None of the values below was calculated or measured; each is a machine-learned estimate of what the named method would yield. Some random noise has been added.

Note on Er3Si5 on Si(110) with indium substituting for Si at the interface (remark: an idealized interface): bulk-to-interface transfer energy (dopant energy at the best interface site minus that in the semiconductor) with estimated DFT-r2SCAN is about -1.5 eV.
With the estimated DFT-r2SCAN functional, the minimum segregation energy (interface minus semiconductor interior, at the most favourable site) for the Zn/Si(111) interface with interstitial hydrogen (remark: an idealized interface) works out to -0.7 eV.
The table lists the estimated DFT-r2SCAN bulk-to-interface segregation energy for germanium occupying one Si site at the plane of contact between Fe3Si and Si(111) (remark: an idealized interface) as about 0.0 eV.
For the segregation energy (best interface site versus semiconductor bulk, negative values favour pile-up) of arsenic substituting for Si at the interface that Si(110) forms with NiGe (MnP type) (remark: an idealized interface), estimated DFT-r2SCAN yields -1.0 eV.
Density functional theory with estimated DFT-r2SCAN puts the interface segregation energy (referenced to the dopant inside the semiconductor, negative if the best interface site attracts it) for one hafnium atom in an interstitial position at the LaGe (relaxed from COD 7222537)/Si(111) interface (remark: an idealized interface) at about -1.6 eV.
Estimated dopant segregation energy (positive if the dopant prefers the semiconductor interior to every interface site) for nickel at an interstitial site at the interface of Ti2Cu3 on Ge(001) (remark: an idealized interface) (estimated DFT-r2SCAN): about -2.1 eV.
We consider a single silver interstitial at the interface of Si(111) with an overlayer of YGa (remark: an idealized interface), for which the estimated DFT-r2SCAN segregation energy per atom (most stable interface position minus a position inside the semiconductor) is about -4.12 eV.
Next is substitutional beryllium on the Si site sitting between the YPb2 (relaxed from COD 1523371) film and the SiGe(110) surface (remark: an idealized interface), where estimated DFT-r2SCAN puts the interface segregation energy (referenced to the dopant inside the semiconductor, negative if the best interface site attracts it) at -1.10 eV.
Estimated DFT-r2SCAN predicts the segregation energy (minimum dopant energy over interface sites minus its energy within the semiconductor) for one magnesium atom in place of a host Si atom at the boundary between SiGe(001) and a film of NiGe (remark: an idealized interface) to be -1.71 eV.
In estimated DFT-r2SCAN, the best-site segregation energy associated with the zinc interstitial at an interface site in the Al/SiGe(110) stack (remark: an idealized interface) is about -1.6 eV.
For reference, the estimated DFT-r2SCAN segregation energy (final minus initial energy as the dopant leaves the semiconductor interior for the best interface site) for an extra chlorine atom between lattice sites at an interface site in the Ni3Ge/Ge(001) stack (remark: an idealized interface) is -2.5 eV.
Using estimated DFT-r2SCAN, we find that the segregation energy per dopant atom for an extra chromium atom between lattice sites at the interface of PdGa5 on Si(001) (remark: an idealized interface) is -1.3 eV.
Estimated DFT-r2SCAN | a single chlorine interstitial at the interface between WSi2 and Si(001) (remark: an idealized interface) | segregation energy (best interface site versus semiconductor bulk, negative values favour pile-up) | about -3.97 eV
The estimated DFT-r2SCAN number for the interfacial segregation energy (energy at the preferred interface site, taking the semiconductor interior as zero) of tin on the Ge sublattice at the junction of Li and Ge(110) (remark: an idealized interface) is -0.1 eV.
Estimated DFT-r2SCAN | an extra chlorine atom between lattice sites sitting between the a-Ta0.6Si0.4O2.3 film and the Si(001) surface (remark: an idealized interface; a learned potential made the glass) | best-site segregation energy (interface minus semiconductor interior) | about -2.69 eV
Here the minimum segregation energy (interface minus semiconductor interior, at the most favourable site) for an interface between CoSi (FeSi type) and SiGe(001) containing an extra hydrogen atom between lattice sites (remark: an idealized interface) is given by estimated DFT-r2SCAN as -1.9 eV.
Result for substitutional selenium on the Si site at an interface site in the Au/SiGe(001) stack (remark: an idealized interface), estimated DFT-r2SCAN level, segregation energy (final minus initial energy as the dopant leaves the semiconductor interior for the best interface site): about -1.2 eV.
Based on estimated DFT-r2SCAN, the interface segregation energy for the lithium interstitial at the junction of Ru and Si(110) (remark: an idealized interface) is estimated at -0.2 eV.
